Calculated results with some random noise added

monoclinic HfO2 (P21/c), Nb at a site normally held by Hf as a nearest neighbour of a single La atom replacing Hf / approximate HSE06 / transition level above valence band (0/-1): 3.64 eV